However they are worded, all statements below give machine-learned estimates of the named method's results, not calculations or measurements. Some random noise has been added.

The neutral binding energy (referenced to the two isolated neutral defects, positive if pairing is favoured) that ML-HSE06 assigns to a complex of substitutional Ni on the Sr site and a single N atom replacing O at nearest-neighbour separation in tetragonal SrTiO3 is about 2.6 eV.
In the ML-HSE06 description of Zr occupying one Si site and substitutional Cd on the Si site side by side in SiGe, ordered as zinc blende (the real alloy is random), the binding energy (separated minus paired, all defects neutral) is 0.58 eV.
The predicted interface segregation energy for interstitial Nb at the buried interface of Zr2Cu-covered Si(111) (remark: an idealized interface), using ML-r2SCAN, is about -1.59 eV.
Method: ML-r2SCAN; property: work of adhesion (energy per area to part the interface into relaxed surfaces, leaving the impurity where the energy is lower); structure: β-silicon nitride-type Si3N4(10-10) covered first with a sheet density of 1.2e15 C atoms per cm² and then with Ru(0001) (remark: not checked against measurements); value: 2.38 J/m2.
